Surrogate-model predictions

silicon, interstitial Cl next to interstitial Mn by estimated HSE06 -> complex binding energy for total charge +2 0.53 eV
β-Si3N4 in P63/m, C on Si's site next to Sn on Si's site by ML-estimated HSE06 -> energy gain upon C_Si(-2) + Sn_Si(0) → C_Si–Sn_Si(-2) 1.06 eV
C-type Y2O3, complex of Hf in place of one Y atom and Sn in place of one Y atom by surrogate HSE06 (remark: shallow levels aren't counted) -> +2/0 level relative to the VBM 3.7 eV
argutite (GeO2), As_Ge-S_O complex by ML-predicted HSE06 -> pair binding energy for a Fermi level at the valence band's top -1.1 eV
zircon, ZrSiO4, complex of I substituting for O and La substituting for Zr by ML-HSE06 (remark: shallow levels aren't counted) -> transition level below conduction band (0/-2) 0.72 eV
HfZrO4 in Pc, Fe substituting for Hf directly beside one Na atom in an interstitial position, an ordered alloy by surrogate HSE06 (remark: shallow levels aren't counted) -> 0/-1 level, VBM-referenced 3.01 eV
Sc2O3 in Ia-3, interstitial N diffusion, bixbyite, charge -1 by ML-r2SCAN -> migration barrier 1.48 eV
monoclinic HfO2, substitutional Sr on the Hf site as a nearest neighbour of the P-on-Hf substitution by ML-predicted HSE06 (remark: shallow levels aren't counted) -> transition level above valence band (-3/-5) 5.54 eV
2H-MoS2 in P63/mmc, Sr_Mo-Li_i complex by estimated HSE06 -> binding energy (Fermi level at mid-gap) 0.92 eV
rock-salt MgO, Li-on-Mg substitution paired with In occupying one Mg site at nearest-neighbour distance by estimated HSE06 -> equilibrium binding energy at mid-gap 0.46 eV
ceria (CeO2) in Fm-3m, Al on Ce's site next to Zn on Ce's site by estimated HSE06 (remark: shallow levels aren't counted) -> charge transition level (+1/0) below the conduction band minimum 2.63 eV
SiC in P63mc, As interstitial with charge -1, 4H by ML-estimated r2SCAN -> diffusion barrier 1.8 eV
wurtzite GaN, boron on the gallium site paired with a chlorine atom at an interstitial site by ML-predicted HSE06 (remark: shallow levels aren't counted) -> (0/-1) level measured from the valence band maximum 2.85 eV
zinc-blende GaP, extra, interstitial Be atom beside Cd in place of one Ga atom by ML-predicted HSE06 -> binding energy with pair and constituents neutral 1.64 eV
zinc-blende GaAs, P on the Ga sublattice in the first coordination shell of the Zn_Ga substitutional defect by ML-HSE06 -> pair binding energy at total charge 0 0.35 eV
monoclinic ZrO2, complex of a Fe atom occupying a Zr site and an O atom at an interstitial site by ML-HSE06 (remark: shallow levels aren't counted) -> transition level for 0/-1 relative to the VBM 1.51 eV